Surrogate-model predictions

Hf0.5Zr0.5O2 in hafnia's polar orthorhombic form, with Hf and Zr in alternate (001) planes, Na_Hf-V_Zr pair | ML-estimated HSE06 (remark: shallow levels aren't counted) | transition level above valence band (0/-1): 1.05 eV
alpha-SnO (P4/nmm), single Ge atom replacing Sn in the first coordination shell of As at a site normally held by O | ML-HSE06 (remark: shallow levels aren't counted) | transition level for 0/-1 relative to the VBM: 0.22 eV
zinc-blende ZnSe (F-43m), Ge occupying one Zn site directly beside the Hf_Zn substitutional defect | ML-predicted HSE06 (remark: shallow levels aren't counted) | +1/0 charge-state transition energy above the VBM: 2.09 eV
wurtzite GaN, Ge_Ga-Re_Ga pair | estimated HSE06 (remark: shallow levels aren't counted) | thermodynamic charge transition level (+1/0) from the valence band: 2.58 eV
crystalline InGaZnO4, with Ga and Zn ordered in rows, Ti_In-Mn_i complex | surrogate HSE06 (remark: shallow levels aren't counted) | transition level above valence band (+5/+4): 0.27 eV
4H-SiC, nearest-neighbor pair of a N atom at an interstitial site and B substituting for C | estimated HSE06 (remark: shallow levels aren't counted) | location of ε(+3/+2) above the valence band edge: 0.16 eV
monoclinic HfO2 (P21/c), one Mg atom in place of a host Hf atom and an extra Be atom between lattice sites side by side | surrogate HSE06 (remark: shallow levels aren't counted) | transition level above valence band (0/-2): 5.02 eV
rhombohedral LaAlO3 (R-3c), substitutional O on the La site directly beside substitutional Ge on the La site | ML-predicted HSE06 (remark: shallow levels aren't counted) | energy of the 0/-2 transition above the valence band top: 3.31 eV
rutile TiO2, Al on Ti's site next to Y on Ti's site | ML-estimated HSE06 (remark: shallow levels aren't counted) | 0/-2 ionization level above the VBM: 0.69 eV
α-quartz SiO2, interstitial Li with Ag occupying one Si site as its nearest neighbour | surrogate HSE06 (remark: shallow levels aren't counted) | E(-1/-2) − E_VBM: 3.89 eV
zinc-blende GaAs, Sr occupying one Ga site paired with substitutional Na on the Ga site at nearest-neighbour distance | ML-predicted HSE06 (remark: shallow levels aren't counted) | energy of the -1/-2 transition above the valence band top: 0.55 eV
β-Ga2O3, Re_Ga substitutional defect directly beside an empty O lattice site | estimated HSE06 (remark: shallow levels aren't counted) | ε(+5/+4) referenced to the valence band edge: 1.03 eV
bulk hexagonal BN, nearest-neighbor pair of a Li atom at an interstitial site and Sn replacing a B atom | ML-HSE06 (remark: shallow levels aren't counted) | transition level above valence band (+2/0): 2.04 eV
cubic Y2O3, Fe_i-Li_i complex | surrogate HSE06 (remark: shallow levels aren't counted) | location of ε(+2/+1) above the valence band edge: 3.41 eV
hexagonal La2O3, Zn substituting for La in the first coordination shell of the Nb-on-La substitution | ML-estimated HSE06 (remark: shallow levels aren't counted) | transition level above valence band (+2/+1): 0.68 eV
zircon-type ZrSiO4, substitutional Cd on the Zr sublattice paired with Lu substituting for Zr | surrogate HSE06 (remark: shallow levels aren't counted) | thermodynamic charge transition level (+1/0) from the valence band: 0.07 eV
silicon, nearest-neighbour configuration of one Cl atom in an interstitial position and the Cu interstitial | surrogate HSE06 (remark: shallow levels aren't counted) | ε(+2/+1) above the valence band maximum: 0.47 eV
rutile GeO2, first-neighbour pair formed by one Mn atom in an interstitial position and Zr on the Ge sublattice | surrogate HSE06 (remark: shallow levels aren't counted) | E(+2/+1) − E_VBM: 2.39 eV
hafnon, HfSiO4, As_Hf-Y_Hf pair | surrogate HSE06 (remark: shallow levels aren't counted) | transition level above valence band (+1/0): 0.18 eV
diamond, nearest-neighbour pair of the Co interstitial and Cr at an interstitial site | surrogate HSE06 (remark: shallow levels aren't counted) | transition level for +3/+2 relative to the VBM: 0.39 eV
rutile O2Sn (#136), vanadium interstitial defect neighboring Sb incorporated on the Sn sublattice | ML-estimated HSE (remark: shallow levels aren't counted) | triple donor level (+3/+2) above E_v: 2.01 eV
Si2N2O (Cmc21), substitutional Lu on the Si site and a single Fe atom replacing Si side by side | estimated HSE06 (remark: shallow levels aren't counted) | location of ε(-2/-3) above the valence band edge: 5.31 eV
wurtzite ZnO, Mo_Zn-Li_i complex | ML-predicted HSE06 (remark: shallow levels aren't counted) | thermodynamic charge transition level (+3/+2) from the valence band: 1.34 eV
bixbyite In2O3, tungsten replacing an indium atom paired with a nickel interstitial | ML-estimated HSE06 (remark: shallow levels aren't counted) | transition level above valence band (+4/+3): 0.97 eV
bulk 2H-WSe2, Ca on W's site next to Ta on W's site | estimated HSE06 (remark: shallow levels aren't counted) | ε(-2/-3) above the valence band maximum: 1.26 eV
monoclinic ZrO2 (P21/c), Ca occupying one Zr site adjacent to Te at a site normally held by O | ML-estimated HSE06 (remark: shallow levels aren't counted) | position of the 0/-2 level above the VBM: 2.47 eV
2H-AlN, complex of one Te atom in place of a host N atom and Sc on the Al sublattice at nearest-neighbour separation | surrogate HSE06 (remark: shallow levels aren't counted) | transition level above valence band (+2/+1): 0.82 eV
CaF2 (Fm-3m), O atom at an interstitial site beside interstitial Ni | ML-HSE06 (remark: shallow levels aren't counted) | transition level above valence band (+2/+1): 2.92 eV
tetragonal SrTiO3, F_i defect directly beside the C_Ti substitutional defect | ML-estimated HSE06 (remark: shallow levels aren't counted) | +2/+1 ionization level above the VBM: 0.46 eV
In0.5Ga0.5As, with In and Ga in alternate (001) planes (the real alloy is mostly random), complex of a P atom occupying a Ga site and an extra, interstitial Fe atom | ML-HSE06 (remark: shallow levels aren't counted) | transition level above valence band (+2/+1): 0.21 eV
zinc-blende GaSb (F-43m), C_Ga-Mn_i complex | ML-predicted HSE06 (remark: shallow levels aren't counted) | energy of the +2/+1 transition above the valence band top: 0.03 eV
beta-Si3N4, O substituting for N next to interstitial Be | ML-estimated HSE06 (remark: shallow levels aren't counted) | E(+1/-1) − E_VBM: 3.79 eV